# Properties predicted by machine learning for possibly hypothetical materials

Within ML-DFT-r2SCAN, Ho2 Ni1 Sb2 Si7 in #187 is found to have a plasma energy ħω_p of 3.86 eV.